Estimates for ideal, clean interfaces

TiSi2 (001) [Fddd] on Ti2AlN (0001) [P63/mmc] | ML-estimated r2SCAN+rVV10 | work of separation 4.46 J/m²
Sn (110) [I41/amd] on CaAgP (10-10) [P-62m] | ML-estimated r2SCAN+rVV10 (remark: this method failed a lab check: work of separation) | work of separation 1.46 J/m²
CaHCl (001) [P4/nmm] on ZnS (100) [F-43m] | ML-estimated r2SCAN+rVV10 | work of separation 0.47 J/m²
Ta (110) [Im-3m] on Ca3PN (100) [Pm-3m] | ML-estimated r2SCAN+rVV10 (remark: this method failed a lab check: work of separation) | work of separation 1.91 J/m²
TaSi2 (10-10) [P6422] on NiAl (110) [Pm-3m] | ML-estimated r2SCAN+rVV10 | work of separation 2.9 J/m²
TiN(001) on MoB2(01−12) (rhombohedral MoB2 structure) | ML-estimated r2SCAN+rVV10 (remark: this method has passed no lab check, and failed one on pairs that react) | work of separation 2.09 J/m²
HfH2 (112) [I4/mmm] on Pd5B2 (100) [C2/c] | ML-estimated r2SCAN+rVV10 | work of separation 3.64 J/m²
In (101) [I4/mmm] on Sr3V2O8 (0001) [R-3m] | ML-estimated r2SCAN+rVV10 (remark: this method failed a lab check: work of separation) | work of separation 0.54 J/m²
Ru7B3 (10-10) [P63mc] on Ir2Si (001) [Pnma] | ML-estimated r2SCAN+rVV10 | work of separation 4.38 J/m²
Ba (110) on top of Ta-terminated tungsten carbide-type TaN (10−11) | ML-estimated r2SCAN+rVV10 (remark: this method has passed no lab check, and failed one on pairs that react) | work of separation 1.97 J/m²
ZnTiO3 (10-14) [R-3] on AgTcO4 (112) [I41/a] | ML-estimated r2SCAN+rVV10 | work of separation 0.78 J/m²
CeO2 (110) [Fm-3m] on GaSb (110) [F-43m] | ML-estimated r2SCAN+rVV10 | work of separation 0.47 J/m²
Hf2Ge (112) [I4/mcm] on YAg (110) [Pm-3m] | ML-estimated r2SCAN+rVV10 | work of separation 2.79 J/m²
R-3m KErS2(0001) on F-43m GaP(111)B | ML-estimated r2SCAN+rVV10 | work of separation 0.74 J/m²
Pt (001) on top of ZnTiO3 (0001) | ML-estimated r2SCAN+rVV10 (remark: this method failed a lab check: a work of adhesion's change between two substrates) | work of separation 1.22 J/m²
Ni3Sn4 (100) [C2/m] on DyH2 (111) [Fm-3m] | ML-estimated r2SCAN+rVV10 | work of separation 2.12 J/m²
Fm-3m Ag(110) on Pm-3m YB6(110) | ML-estimated r2SCAN+rVV10 | work of separation 2.16 J/m²
YSi2 (10-11) [P6/mmm] on NdSe (100) [Fm-3m] | ML-estimated r2SCAN+rVV10 | work of separation 1.18 J/m²
I41/a CaMoO4(001) on Pbca HfO2(001) | ML-estimated r2SCAN+rVV10 | work of separation 1.57 J/m²
Os (0001) on top of C54-type TiSi2 (111) | ML-estimated r2SCAN+rVV10 (remark: this method has passed no lab check, and failed one on pairs that react) | work of separation 4.14 J/m²
R-3m PdCoO2(01-12) on Fm-3m Cs2GeF6(111) | ML-estimated r2SCAN+rVV10 (remark: this method failed a lab check: work of separation) | work of separation 0.33 J/m²
Ti (0001) on top of TiC (110) | ML-estimated r2SCAN+rVV10 (remark: this method has passed no lab check, and failed one on pairs that react) | work of separation 5.69 J/m²
Ti8C5 (0001) [R-3m] on K3Bi (0001) [P63/mmc] | ML-estimated r2SCAN+rVV10 (remark: this method failed a lab check: work of separation) | work of separation 0.8 J/m²
NbN (100) [Fm-3m] on CaO2H2 (0001) [P-3m1] | ML-estimated r2SCAN+rVV10 (remark: this method failed a lab check: work of separation) | work of separation 0.69 J/m²
Fm-3m LaSb(100) on P4/mmm TaRu(101) | ML-estimated r2SCAN+rVV10 | work of separation 2.3 J/m²
NiSi (001) [Pnma] on YbIn (100) [Pm-3m] | ML-estimated r2SCAN+rVV10 | work of separation 2.5 J/m²
R-3m Bi4Se3(0001) on P213 CoSi(100) | ML-estimated r2SCAN+rVV10 | work of separation 0.94 J/m²
Cmcm ZrSi2(001) on R-3m SrSn2As2(0001) | ML-estimated r2SCAN+rVV10 | work of separation 0.88 J/m²
Im-3m Li(100) on P42/mnm CoGa3(001) | ML-estimated r2SCAN+rVV10 | work of separation 2.19 J/m²
CuInSe2 (110) [I-42d] on Cu2O (110) [Pn-3m] | ML-estimated r2SCAN+rVV10 | work of separation 1.19 J/m²
NbRu (111) [P4/mmm] on ThRh3 (100) [Pm-3m] | ML-estimated r2SCAN+rVV10 | work of separation 5.47 J/m²
YNi2 (100) [Fd-3m] on Ta2Se (001) [P4/nmm] | ML-estimated r2SCAN+rVV10 | work of separation 1.44 J/m²